Properties predicted by machine learning (not calculations).

## W2Rh5Ni5 (C2/m)
ML-r2SCAN results
ρλ along the worst axis: 18.4 ×10⁻¹⁶ Ω m²

## In4V2O9 (P1)
ML-r²SCAN+U shifted to the HSE06 gap results
refractive index at a wavelength of 589 nm: 2.25